{"compound": "Ba2O6PuSb", "space_group": "P2_1", "method": "ML-HSE06", "predicted E_gap [eV]": 2.6}